- largely disordered Al3Pt on a-Al2O3, interfacial oxygen 7 nm⁻²: ML-DFT-r2SCAN (remark: a learned potential made the glass; this method failed a lab check) effective work function 3.53 eV